Approximate values from a learned model for real and hypothetical materials (not first-principles results).

We ran ML-r²SCAN+rVV10 with HSE06 band edges on a Ge2Sb2Te5(0001) [P-3m1]/KNdTe2(0001) [R-3m] junction (remark: 4f levels left out) and found that its valence band offset Ev(film) − Ev(substrate) is -0.56 eV.
We ran ML-r²SCAN+rVV10 on the (01-1) surface of TlSbH2Cl8 (P-1) and found that its ionisation energy is 7.70 eV.
We ran an ML model of the study of adsorption in HSE06+D4 (starting from r²SCAN's structures) on a (0001) slab of CdSiTeO6 (P312) and found that its H2O adsorption energy (HSE06+D4) is -1.20 eV.
When sodium in gold at 800 K is calculated with ML-r²SCAN, the grain boundary segregation free energy is -0.22 eV.
When a (100) slab of ScZn2Ga (Pnma) is calculated with ML-r²SCAN, the work function Φ is 3.69 eV.
When a neutral vacant Ga site (Va_Ga) in Ta4V2Ga3 (P42/mnm) (Ga-rich) is calculated with ML-r²SCAN, the E_form is 3.01 eV.
When Sn3Mn/a-HfSiO4 is calculated with ML-r²SCAN (remark: a learned potential made the glass), the unrelaxed work of adhesion is 0.22 J m-2.
We ran ML-r²SCAN with HSE06's shift on LaNbOx glass (La:Nb = 53:47) (remark: a learned potential made the glass; this method failed a lab check) and found that its estimated Tauc bandgap Eg is 4.67 eV.
We ran ML-r²SCAN+rVV10 on Ge–Si–Te glass (29 at.% Ge, 17 at.% Si and 54 at.% Te) (remark: a learned potential made the glass) and found that its mass density (ρ) is 4.92 g/cc.
When β-Al0.25In0.25Ga1.5O3/β-Al1.5In0.25Ga0.25O3 on β-Al0.75Ga1.25O3(001) is calculated with an ML model of a dielectric-dependent hybrid + SOC (remark: this method failed a lab check), the valence band offset Ev(first layer) − Ev(second layer) is 0.32 eV.
We ran ML-r²SCAN+rVV10 on Ca2HfSe4 (Pbam) (remark: without LO-TO splitting) and found that its highest phonon wavenumber at q = 0 (without LO–TO splitting) is 252 cm-1.
When Sr9Al4Si8Rh12 (I-43m) is calculated with ML-r²SCAN, the ħω_p is 1.98 eV.
We ran ML-r²SCAN on a (10-10) slab of Al2In4SnSe7 (P63mc) and found that its surface energy is 0.27 J m-2.
When Sr14Hf7Si21Ru29Rh (C2/m) is calculated with ML-r²SCAN, the estimated VBM–CBM gap is 0.00 eV.
We ran ML-r²SCAN+rVV10 with HSE06 band edges on R3m MoS2(0001) on P63/mmc GaSe(0001), fit 2 and found that its valence band offset Ev(film) − Ev(substrate) is -0.20 eV.
We ran ML-r²SCAN+U and HSE06 on CrP2O8 (C2/c) and found that its εs is 9.4.
We ran ML-r²SCAN+rVV10 with HSE06 band edges on a Cu2O(111) [Pn-3m]/CaP(10-10) [P-62m] junction and found that its valence band offset Ev(film) − Ev(substrate) is -0.85 eV.
We ran ML-r²SCAN+rVV10 with HSE06 band edges on the Pt(111) [Fm-3m]/DyCl3(001) [Cmcm] interface (remark: this method failed a lab check; 4f levels left out) and found that its Schottky barrier height for electrons is 1.41 eV.
When the (01-18) surface of Mo4N2H (R3m) is calculated with an ML model of the study of adsorption in HSE06+D4 (starting from r²SCAN's structures), the adsorption energy ΔE_Cl calculated with HSE06+D4 is -2.35 eV.
We ran ML-HSE on a F-for-Se substitution (FSe) in CsSnSe3 (P-1) (remark: further charges may be stable) and found that its (0/+1) level relative to the valence band maximum is 1.39 eV.
When F-43m ZnTe(110) on Ama2 Sr2GeSe4(010) is calculated with ML-r²SCAN+rVV10 (remark: this method failed a lab check), the work of separation per unit area is 0.43 J m-2.
When the interface of InxGa1−xAs (x = 0.5625) with AlAs, coherently strained to (001)-oriented InAs is calculated with ML-HSE06 + SOC (remark: this method failed a lab check), the conduction band offset Ec(second layer) − Ec(first layer) is 0.73 eV.
When Tb3CuTeCl8F6 (Pm) is calculated with ML-r²SCAN+U+rVV10, the average electron effective mass is 4.1 mₑ.
We ran ML-r²SCAN+rVV10 on bilayer MoAg2S4 (remark: this method failed a lab check) and found that its separation energy per unit area is 0.247 J m-2.
We ran ML-r²SCAN on Sr2Ga5Ge3 (R-3) and found that its formation energy from the elements is -0.34 eV/atom.
When Ca3Sb14 (P21/c) is calculated with ML-r²SCAN+rVV10, the hole effective mass mp* is 0.69 mₑ.
When Ti–Ag–Sb–Se glass (14 at.% Ti, 3 at.% Ag, 23 at.% Sb and 60 at.% Se) is calculated with ML-r²SCAN (remark: a learned potential made the glass), the dielectric constant κ (static) is 26.0.
We ran ML-DD-r²SCANH with spin-orbit coupling on Li4BeZn2Ge2S9 (P-1) and found that its estimated VBM–CBM gap is 4.52 eV.
When SmFe2Co2La4 (P42) is calculated with ML-r²SCAN, the modulus of rigidity (G) is 14.5 GPa.
When the As–S antisite pair in Sr4As2S (I-42d) (charge: 0) is calculated with ML-r²SCAN, the close anti-site pair energy is 0.42 eV.
We ran ML-r²SCAN on a (10-10) slab of Sr3In4Ga2As6 (P63mc) and found that its work function Φ is 3.38 eV.
When the (0001) surface of ZnTa2O6 (P321) (from the bulk band edges) is calculated with ML-r²SCAN, the ionisation energy is 7.39 eV.